Neural-network predictions for known or invented materials (not calculations)

[ML-hybrid DFT (HSE06)] Ba4Zr3TeO12 (Im-3m, no. 229), (100)-oriented surface, from the bulk band edges: IP = 3.72 eV
[ML-DFT (r2SCAN)] Sc2V3Si4 (P21/c, no. 14), (112)-oriented surface: E_surf = 2.19 J/m²